Surrogate-model predictions

alpha-quartz germania, Ti_Ge-Ni_i complex by ML-DFT-HSE06 => pair binding energy for Ti_Ge^{0} + Ni_i^{0} ⇌ (Ti_Ge–Ni_i)^{0} (isolated defects minus complex) 0.14 eV
anatase (titania), B_Ti-B_Ti complex by estimated DFT-HSE06 => pair binding energy for B_Ti^{0} + B_Ti^{0} ⇌ (B_Ti–B_Ti)^{0} (isolated defects minus complex) 0.93 eV
zircon-type ZrSiO4, Pt interstitial migration, +2 charge state by surrogate DFT-r2SCAN => migration barrier 1.09 eV
m-zirconium dioxide, Ga_Zr-O_Zr complex by ML-DFT-HSE06 (remark: shallow levels aren't counted) => E(1+/0) - E_VBM 1.29 eV
w-aluminum nitride, As_N-Be_Al complex by ML-estimated DFT-HSE06 => pair binding energy for As_N^{3+} + Be_Al^{0} ⇌ (As_N–Be_Al)^{3+} (isolated defects minus complex) 2.83 eV
ordered crystalline IGZO, H interstitial migration, -1 charge state by ML-predicted DFT-r2SCAN => migration barrier 0.91 eV
theta-aluminum oxide, Re_Al-Li_i complex by estimated DFT-HSE06 => pair binding energy for Re_Al^{1+} + Li_i^{1+} ⇌ (Re_Al–Li_i)^{2+} (isolated defects minus complex) -0.52 eV
β-gallium(III) oxide, Ni interstitial migration, neutral by ML-DFT-HSE06 => migration barrier 0.37 eV
monoclinic HfO2 (space group P21/c), Ba on Hf's site next to interstitial Cr by estimated DFT-HSE06 => pair binding energy for Fermi level at the host's own trapped hole's level (isolated defects minus complex) -0.3 eV
2H-tungsten diselenide, Sn_W-V_Se complex by ML-predicted DFT-HSE06 => pair binding energy for Sn_W^{0} + V_Se^{0} ⇌ (Sn_W–V_Se)^{0} (isolated defects minus complex) 0.63 eV
CuAu-I ordered In0.5Ga0.5As (space group P-4m2), Li_In-V_Ga complex, alloy in an ordered configuration by ML-DFT-HSE06 => pair binding energy for Li_In^{1-} + V_Ga^{1-} ⇌ (Li_In–V_Ga)^{2-} (isolated defects minus complex) 0.38 eV
orthorhombic yttrium trifluoride, Nb interstitial migration, +1 charge state by ML-predicted DFT-r2SCAN => migration barrier 1.26 eV
wurtzite ZnO (space group P63mc), Si on Zn's site next to Sr on Zn's site by ML-estimated DFT-HSE06 => pair binding energy for Si_Zn^{2+} + Sr_Zn^{0} ⇌ (Si_Zn–Sr_Zn)^{2+} (isolated defects minus complex) 0.16 eV
rutile SnO2 (space group P42/mnm), N on O's site next to Si on Sn's site by estimated DFT-HSE06 (remark: shallow levels aren't counted) => E(2+/0) - E_VBM 1.26 eV
BAs (space group F-43m), Pd migration by the interstitial mechanism, zinc-blende, charge 0 by ML-predicted DFT-r2SCAN => migration barrier 1.05 eV
bixbyite indium(III) oxide, Co interstitial migration, +1 charge state by estimated DFT-HSE06 => migration barrier 0.79 eV
cubic diamond (carbon), B_C-Cl_i complex by surrogate DFT-HSE06 (remark: shallow levels aren't counted) => E(0/1-) - E_VBM 4.29 eV
bixbyite scandia, Sb interstitial migration, +1 charge state by ML-predicted DFT-r2SCAN => migration barrier 1.39 eV
AlAs (space group F-43m), Se migration by the interstitial mechanism, zinc-blende, charge +1 by estimated DFT-r2SCAN => migration barrier 1.31 eV
ordered Hf0.5Zr0.5O2 (space group Pc), Mg_Zr-W_Hf complex, alloy in an ordered configuration by estimated DFT-HSE06 (remark: shallow levels aren't counted) => E(3-/5-) - E_VBM 5.27 eV
MgO (space group Fm-3m), Pt migration by the interstitial mechanism, rock-salt, charge 0 by estimated DFT-r2SCAN => migration barrier 0.87 eV
beta-silicon nitride, Nb_Si-Zn_Si complex by estimated DFT-HSE06 => pair binding energy for Nb_Si^{1+} + Zn_Si^{0} ⇌ (Nb_Si–Zn_Si)^{1+} (isolated defects minus complex) 0.52 eV
zinc-blende ZnS, Ga interstitial migration, +3 charge state by estimated DFT-HSE06 => migration barrier 1.4 eV
rhombohedral LAO (space group R-3c), Re_La-Ti_Al complex by estimated DFT-HSE06 (remark: shallow levels aren't counted) => E(1+/0) - E_VBM 3.89 eV